Output of a DFT surrogate for real and hypothetical materials (not calculations):

Q: What does ML-r²SCAN+rVV10 give for the MgAgSF(001) surface [No. 129]?
A: The ionization potential is 5.18 eV.